| Formula | Symmetry | System | Theory | Remark | Result |
|---|---|---|---|---|---|
| a-Te91Sb9 | - | - | ML-HSE06 | a learned potential made the glass | predicted electronic band gap ignoring tail states 1.06 eV |
| a-Ga10Ge30Te60 | - | - | ML-r²SCAN+rVV10 | a learned potential made the glass | Young's modulus 25.2 GPa |
| Mg6Zn5In | Cmmm | (010)-oriented surface | an ML model of the study of adsorption in HSE06 (starting from r²SCAN's structures) | - | HSE06-calculated hydrogen adsorption energy ΔE_H -0.03 eV |
| Si2Ni18GeO24 | P63mc | (10-10)-oriented surface, from the bulk band edges | ML-HSE06 | - | E_vac − E_VBM 6.42 eV |
| V4In | P213 | (111)-oriented surface | ML-BEEF-vdW, on RPBE's structures | - | ΔE_ads of S* (DFT, BEEF-vdW) -3.31 eV |
| a-Te41Ge35As17Se7 | - | - | ML-r²SCAN with HSE06's shift | a learned potential made the glass; this method failed a lab check | predicted optical band gap Eg from the Tauc plot 0.56 eV |
| MgIn2SnP4 | I-42m | - | ML-r²SCAN+rVV10 | without LO-TO splitting | ω_max(Γ) 366 cm-1 |
| monoclinic As2Te3(100) grown on orthorhombic MoO3(100) | - | - | ML-r²SCAN+rVV10 | this method failed a lab check | work of separation per unit area 0.27 J m⁻² |